Surrogate-model predictions

a LaRh (001)/CuAl₂ (101) junction was studied in surrogate r²SCAN+rVV10, where its interfacial work of separation equals 2.7 J/m^2.
Pnma BaCu2Se2(001) on F-43m YPtSb(110) was studied in surrogate r²SCAN+rVV10, where its interfacial work of separation equals 1.6 J/m^2.
Pm-3m ThTe(111) on P63/mmc Cr2AlC(0001) was studied in surrogate r²SCAN+rVV10, where its interfacial work of separation equals 2.9 J/m^2.
a Pm (0001)/CaCrO₄ (100) junction was studied in surrogate r²SCAN+rVV10 (remark: this method failed a lab check: work of separation), where its interfacial work of separation equals 2.9 J/m^2.
Within surrogate r²SCAN+rVV10, a Nb₅Te₄ (110)/TmTl (100) junction is found to have an interfacial work of separation of 1.8 J/m^2.
the interface between CuAu (101) and MoB (110) (α-MoB type) was studied in surrogate r²SCAN+rVV10 (remark: this method has passed no lab check, and failed one on pairs that react), where its interfacial work of separation equals 2.8 J/m^2.
a NiSi₂ (110)/CuBS₂ (101) junction was studied in surrogate r²SCAN+rVV10 (remark: this method failed a lab check: work of separation), where its interfacial work of separation equals 1.3 J/m^2.
Within surrogate r²SCAN+rVV10, a W₂C (010)/TiSi (210) junction is found to have an interfacial work of separation of 4.3 J/m^2.
Pm-3m MgPd(110) on Fm-3m Ag(111) was studied in surrogate r²SCAN+rVV10, where its interfacial work of separation equals 2.3 J/m^2.
a LaGa₂ (0001)/B₁₃C₂ (0001) junction was studied in surrogate r²SCAN+rVV10, where its interfacial work of separation equals 3.1 J/m^2.
a MgH₂ (110)/Cu₂CdSnTe₄ (001) junction was studied in surrogate r²SCAN+rVV10, where its interfacial work of separation equals 0.6 J/m^2.
a ScGe (010)/Au (110) junction was studied in surrogate r²SCAN+rVV10, where its interfacial work of separation equals 2.8 J/m^2.
a Hf₃Ge (100)/Pd (100) junction was studied in surrogate r²SCAN+rVV10, where its interfacial work of separation equals 5.2 J/m^2.
Pnma SrNbO3(010) on P42/mnm Ti2N(111) was studied in surrogate r²SCAN+rVV10, where its interfacial work of separation equals 3.2 J/m^2.
Within surrogate r²SCAN+rVV10, a Cu₆Sn₅ (100)/Rb₂TeCl₆ (110) junction (remark: this method failed a lab check: work of separation) is found to have an interfacial work of separation of 0.4 J/m^2.
Within surrogate r²SCAN+rVV10, Cc Cu2GeSe3(010) on P4/nmm SnO(001) is found to have an interfacial work of separation of 0.5 J/m^2.
Within surrogate r²SCAN+rVV10, an As (0001)/AgCl (110) junction (remark: this method failed a lab check: work of separation) is found to have an interfacial work of separation of 0.6 J/m^2.
Within surrogate r²SCAN+rVV10, a Ti₅Te₄ (100)/Al (111) junction is found to have an interfacial work of separation of 0.6 J/m^2.
Within surrogate r²SCAN+rVV10, Fm-3m RbI(100) on Fm-3m Li2Se(111) is found to have an interfacial work of separation of 0.2 J/m^2.
Pm-3m FeCo(110) on P4/nmm PrOBr(001) was studied in surrogate r²SCAN+rVV10 (remark: this method failed a lab check: work of separation), where its interfacial work of separation equals 0.5 J/m^2.
Within surrogate r²SCAN+rVV10, a Cu₂GeTe₃ (121)/InPS₄ (100) junction (remark: this method failed a lab check: work of separation) is found to have an interfacial work of separation of 0.6 J/m^2.
Within surrogate r²SCAN+rVV10, a TiSi₂ (111) [Fddd]/Ni₂Si (001) junction is found to have an interfacial work of separation of 3.4 J/m^2.
the interface between Al (001) and Ta-ended TaN (0001) (tungsten carbide structure) was studied in surrogate r²SCAN+rVV10 (remark: this method has passed no lab check, and failed one on pairs that react), where its interfacial work of separation equals 4.5 J/m^2.
a PdHg (110)/TiSb₂ (110) junction was studied in surrogate r²SCAN+rVV10, where its interfacial work of separation equals 1.8 J/m^2.